Estimated by a model fitted to DFT

## wurtzite beryllium oxide, Lu-Si pair (Lu_Be–Si_Be)
ML-HSE06 results
association energy for Lu_Be⁺ + Si_Be²⁺ -> (Lu_Be–Si_Be)³⁺ (positive if bound): -1.32 eV

## β-Si3N4 (P63/m), Se on N's site next to Te on N's site
ML-estimated HSE06 results
association energy for Se_N⁺ + Te_N⁺ -> (Se_N–Te_N)²⁺ (positive if bound): -0.4 eV